ML-hybrid DFT (HSE06) gives Sc$_3$Np(BO$_3$)$_4$ in C2 an electronic dielectric constant of 3.4.